Estimated by a model fitted to DFT

{"formula": "Fm3̄m HfO₂(110) covered by P6₃/mmc Sr(0001)", "xc": "estimated r2SCAN+rVV10", "remark": "this method failed a lab check: work of separation", "work of separation W_sep [J/m2]": 1.33}
{"formula": "Fm3̄m Co₂MnGe(100) covered by Cmcm TiSi₂(021)", "xc": "estimated r2SCAN+rVV10", "work of separation W_sep [J/m2]": 4.33}
{"formula": "I4/mmm Pt₂Si(101) covered by Pnma Ir₂Si(001)", "xc": "estimated r2SCAN+rVV10", "work of separation W_sep [J/m2]": 3.01}
{"formula": "Pm3̄m TmIn₃(110) covered by Fd3̄m PrPt₂(110)", "xc": "estimated r2SCAN+rVV10", "work of separation W_sep [J/m2]": 2.84}
{"formula": "I4/mmm Mn₂Au(001) covered by Fm3̄m Al(111)", "xc": "estimated r2SCAN+rVV10", "work of separation W_sep [J/m2]": 3.08}
{"formula": "Ru(0001)/aluminium diboride-structured MgB₂(101̄1) interface", "xc": "estimated r2SCAN+rVV10", "remark": "this method has passed no lab check, and failed one on pairs that react", "work of separation W_sep [J/m2]": 4.01}
{"formula": "Pm3̄m TiRe(100) covered by Pm3̄n Nb₃Ge(111)", "xc": "estimated r2SCAN+rVV10", "work of separation W_sep [J/m2]": 5.45}
{"formula": "Cmcm CaAg(010) covered by Pm3̄n V₃Sb(110)", "xc": "estimated r2SCAN+rVV10", "work of separation W_sep [J/m2]": 2.1}